an ML model of a dielectric-dependent hybrid with spin–orbit coupling gives the β-(InxGa1−x)2O3 (x = 0.125)–β-AlxIn1−xGaO3 (x = 0.5) heterointerface, pseudomorphic on β-In0.5Ga1.5O3(−201) (remark: this method failed a lab check) a hole barrier from the first layer into the second of -0.20 eV. ML-r²SCAN+rVV10 with HSE06 band edges gives the Pm-3m TmIn3 (100)/F-43m ErAuSn (100) contact (remark: this method failed a lab check; 4f levels left out) an electron barrier of 0.08 eV. ML-r2SCAN gives the amorphous ZrO2–Pd3Sr interface (remark: a learned potential made the glass; this method failed a lab check) an effective work function of 4.06 eV. ML-HSE06, on the structure from r²SCAN+U predicts that Ta2SnCoO8 in No. 113 has an electronic permittivity of 4.55. ML-r2SCAN gives Tb2Pt2Fe15 in R-3m (remark: 4f levels left out) a predicted band gap of 0.00 eV. ML-r²SCAN+rVV10 with HSE06 band edges gives RuAl(110) on SnO2(101) (rutile structure) an electron barrier of -0.13 eV. ML-r²SCAN+rVV10 gives amorphous gallium-silicon-selenium (25 at.% Ga, 37 at.% Si and 38 at.% Se) (remark: a learned potential made the glass) a Young's modulus of 58 GPa. ML-r²SCAN+rVV10 predicts that Cs2TaCl4F2 in Pnma has a hole mass of 42 m_e.